Machine-learning estimates, not calculations

formula  symmetry  case  method  result
hexagonal boron nitride  -  rhenium–iron complex (Re_B–Fe_B)  ML-predicted DFT-HSE06  binding energy (Fe_B′ + Re_B× → (Fe_B-Re_B)′, positive if bound) 1.3 eV
cuprous oxide  Pn-3m, no. 224  nitrogen–germanium complex (N_O–Ge_Cu)  ML-estimated DFT-HSE06  binding energy (Ge_Cu• + N_O× → (Ge_Cu-N_O)•, positive if bound) 0.57 eV
InGaZnO4  P2/m  As on Ga's site next to Hf on In's site, an ordered alloy  estimated DFT-HSE06  binding energy (neutral pair from neutral constituents, positive if bound) 0.17 eV
germanium  -  nitrogen–fluorine complex (N_i–F_i)  surrogate DFT-HSE06  binding energy (neutral pair from neutral constituents, positive if bound) 1.59 eV
zinc oxide  -  chlorine–vacancy complex (Cl_i–V_O)  ML-predicted DFT-HSE06  binding energy (EF at the CBM, positive if bound) 0.83 eV
gallium arsenide  -  tantalum–nickel complex (Ta_Ga–Ni_Ga)  ML-DFT-HSE06  binding energy (EF at the CBM, positive if bound) 0.08 eV
alpha-alumina  R-3c, no. 167  vacancy–beryllium complex (V_Al–Be_Al)  ML-estimated DFT-HSE06  binding energy (EF at midgap, positive if bound) -1.15 eV
β-silicon carbide  -  sulfur–phosphorus complex (S_C–P_Si)  surrogate DFT-HSE06  binding energy (P_Si• + S_C•• → (P_Si-S_C)•••, positive if bound) -1.47 eV